Estimates for ideal, clean interfaces

- IrO2 (100) (P42/mnm)/TaTe2 (20-1) (C2/m): ML-r²SCAN+rVV10 work of separation 0.5 J/m²
- Fe (110) (Im-3m)/MoSi2 (110) (I4/mmm): ML-r²SCAN+rVV10 work of separation 4.5 J/m²
- YAg (111) (Pm-3m)/TiRe (111) (Pm-3m): ML-r²SCAN+rVV10 work of separation 3.5 J/m²
- Ti5Te4 (100) (I4/m)/WN (0001) (P-6m2): ML-r²SCAN+rVV10 work of separation 1.9 J/m²
- P2/c InNbO4(11-1) on I-42m Ag2BaGeS4(001): ML-r²SCAN+rVV10 work of separation 0.7 J/m²
- Sr (10-11) (P63/mmc)/KHoS2 (10-14) (R-3m): ML-r²SCAN+rVV10 (remark: this method failed a lab check: work of separation) work of separation 1 J/m²
- P-3m1 Ti2O(0001) on P21/m ZrTe3(001): ML-r²SCAN+rVV10 work of separation 2.3 J/m²
- Tl (0001) on an orthorhombic perovskite-structured LaInO3 (100) substrate: ML-r²SCAN+rVV10 (remark: this method failed a lab check: a work of adhesion's change between two substrates) work of separation 0.8 J/m²